Rough figures, taken from calculations and perturbed at random.

The approximate r2SCAN prediction for the lowest energy found relative to the nearest-neighbour configuration for defects 4.71 Å apart in charge state 0 of a complex of a substitutional phosphorus atom and a substitutional gallium atom (PGe–GaGe) in diamond-cubic Ge is 0.61 eV.
For reference, the approximate r2SCAN [0 1 0] migration barrier for boron hopping between interstitial positions in GaInO4Zn (P2/m, ordered crystalline, triply positive) is 1.3 eV.
What does approximate r2SCAN+rVV10 with HSE06 band edges give for the CBM of BiOBr relative to In2Se3-tet of the BiOBr/In2Se3-tet vdW heterojunction? about -1.11 eV.
If approximate HSE06 is used for Nb on Hf's site next to interstitial F in monoclinic HfO2 (P21/c) (remark: Nb_Hf–F_i can rearrange into a lower defect; F_i can rearrange into a lower defect), the resulting E_bind (energy cost of separating the pair) for Fermi level in the middle of the gap is about 0.13 eV.
The value we adopt for the approximate PBE0 E_bind (energy cost of separating the pair) for Be(B)^{-} + C(N)^{0} → (Be(B)-C(N))^{-} of Be on B's site next to C on N's site in BN (F-43m) is 0.32 eV.
When boron replacing silicon at site 1, surrounded by 1 Ti, 3 Ge and 1 Si, in an amorphous Ti0.50(Si,Ge)0.50 film contacting Si0.5Ge0.5 (sample 18) is treated with approximate HSE06+SOC, the electron Schottky barrier shift ΔφBn is 0.09 eV.
If approximate r2SCAN is used for germanium on the lanthanum site (GeLa) in hexagonal La2O3 (P-3m1), the resulting metastable transition level ε(2−/−) measured from the VBM is about 3.9 eV.
The E_bind (energy cost of separating the pair) for B(Si)^{-} + B(Si)^{-} → (B(Si)-B(Si))^{2-} for a complex of boron on the silicon site and boron on the silicon site (BSi–BSi) in sinoite (N2OSi2), according to approximate r2SCAN, is -0.8 eV.
Modelling N on O's site next to Sr on Hf's site in HfO2 (Pca21) with approximate PBE0, one finds that the transition level ε(−/0) measured from the VBM is 3.1 eV.
